Values estimated by a neural network for materials that may not exist.

## tetragonal Rb₂SmNb₂O₇Cl [P4/mmm]
ML-r2SCAN meta-GGA results
shear modulus of elasticity: 35.8 GPa

## monoclinic K₂HfGe₂O₇ [C2/c]
ML-HSE06 hybrid DFT results
estimated band gap: 5.69 eV

## MgZnSeS [P3m1], Fe on Mg's site
ML-HSE06 hybrid DFT results
remark: further charges may be stable
(+/0) defect level above the top of the valence band: 0.80 eV

## Si₃Mo electrode on ZrO₂
ML-r2SCAN meta-GGA results
remark: a learned potential made the glass
work per unit area to separate the interface without relaxation: 1.73 J/m²

## tetragonal Sc₃TiCo₄(111) slab [P4/mmm]
ML-r2SCAN meta-GGA results
electron work function: 3.63 eV

## R3m InGaZnO₄ (112̄0) on P4₂/mnm TiO₂ (100)
ML-r²SCAN+rVV10 with HSE06 band edges results
barrier height for holes going from InGaZnO₄ to TiO₂: 0.13 eV

## amorphous Ge–Te–Se–S (31 at.% Ge, 18 at.% Te, 27 at.% Se and 24 at.% S)
ML-r²SCAN+rVV10 results
remark: a learned potential made the glass
ρ: 4.04 g cm⁻³

## triclinic BaRa₂BiB₃Rh₂O₁₂(12̄0) slab [P1̄], from the bulk band edges
ML-HSE06 hybrid DFT results
ionization potential: 5.20 eV